Surrogate-model predictions for possibly hypothetical materials (not first-principles results):

Compound  Space group  System  Theory  Remark  Donor level (0/+) above Ev [eV]
trigonal strontium calcium oxide Sr2CaO3  #164  Br at the O position (Br_O)  ML-r2SCAN with HSE06 band edges  further charges may be stable  4.86
trigonal mercury(II) selenide  #154  In at the Hg position (In_Hg)  ML-r2SCAN+rVV10 with HSE06 band edges  further charges may be stable  1.40
La2Ti3O9  P-1  interstitial Ti  ML-DD-RSH-CAM  further charges may be stable  5.09
NaBiS2  R-3m  interstitial S  ML-r2SCAN with HSE06 band edges  further charges may be stable  0.55
Cd4Te3S  Pmm2  Al on Cd's site  ML-HSE06 hybrid DFT  further charges may be stable  1.33
Al2SiSe  I-42d  Mg on Al's site  ML-HSE06 hybrid DFT  further charges may be stable  0.33
hexagonal B5O3N3  #189  B-on-N antisite defect (B_N)  ML-DD-RSH-CAM  further charges may be stable  2.52
Al5As3S3  P21  Sn on As's site  ML-r2SCAN with HSE06 band edges  further charges may be stable  0.64
orthorhombic barium metavanadate  #60  La at the Ba position (La_Ba)  ML-r2SCAN with HSE06 band edges  further charges may be stable  2.86
Os2Si3  Pbcn  As on Si's site  ML-HSE06 hybrid DFT  further charges may be stable  1.41
orthorhombic barium tantalum nitride Ba2TaN3  #64  S at the N position (S_N)  ML-r2SCAN with HSE06 band edges  further charges may be stable  2.45
tetragonal Li8N2Se  #109  Si at the N position (Si_N)  ML-HSE06 hybrid DFT  further charges may be stable  1.39